| Formula | Space group | Method | Reflectance (550 nm) [%] |
|---|---|---|---|
| Y<sub>4</sub>ZrAu<sub>5</sub> | P4/mmm | ML-DFT-r2SCAN | 40.7 |
| Pd<sub>2</sub>Ti<sub>3</sub> | I4/mmm | ML-DFT-r2SCAN | 55.3 |